1. O2AuF6 (P-1), (010) face, from the bulk band edges: ML-r2SCAN+rVV10 ionization potential (IP) 8.47 eV
2. amorphous As63Sn26Al11 oxide: ML-r2SCAN+rVV10 (remark: a learned potential made the glass) per-atom formation energy -1.76 eV per atom
3. Tb3ONSe2 (C2/m), P_Se defect: ML-r2SCAN with HSE06 band edges (remark: further charges may be stable; 4f levels left out) trap level E_t − E_v (-/0) 1.04 eV
4. melt-quenched amorphous zirconium hafnium oxynitride (Zr0.53Hf0.47O1.172N0.552): ML-r2SCAN+rVV10 (remark: a learned potential made the glass) mass density 7.63 g/cm3
5. WS2 (0001)/CuAlS2 (101) heterointerface: ML-r2SCAN+rVV10 with HSE06 band edges valence band step from CuAlS2 to WS2 0.48 eV
6. AlGaP (Al content 68.75%)/AlGaP (Al content 75%) interface, (001) orientation, at the in-plane lattice constant of Si0.5Ge0.5: ML-HSE06 + spin-orbit coupling (remark: this method failed a lab check) valence band step from Al0.75Ga0.25P to Al0.6875Ga0.3125P 0.04 eV
7. GaAs/AlAsSb (Sb content 12.5%) interface, (110) orientation, at the in-plane lattice constant of Ge: ML-HSE06 + spin-orbit coupling (remark: this method failed a lab check) valence band step from AlAs0.875Sb0.125 to GaAs 0.28 eV
8. ZnCoP2S6 (P-1): ML-DFT-HSE06 ε_inf 5.85
9. Ra2SbO3N (P1): ML-DFT-r2SCAN shear modulus of elasticity 28.6 GPa
10. AlZnAsTe (R3m): ML-DFT-r2SCAN m_h* 0.46 m_0
11. Nb3Ga2 in contact with Si (110): ML-DFT-r2SCAN interfacial energy γ 0.73 J/m²
12. Ga2Ir2Y (I4/mmm), (102) face: ML-DFT-r2SCAN ΔE_ads(CO) at the r²SCAN level -2.34 eV
13. single-layer InSe contacted by MoSi2 (110): ML-r2SCAN+rVV10 W_ad (unrelaxed) 0.79 J/m²
14. NiPdNbTe3 (P21/m): ML-r2SCAN+rVV10 formation energy from the elements -0.41 eV per atom
15. CaF2 (110)/InS (101), lattice match 2: ML-r2SCAN+rVV10 (remark: this method failed a lab check) work of separation 0.58 J/m²
16. Pb2GeBr6 (P-31m): ML-DFT-HSE06 estimated bandgap 2.95 eV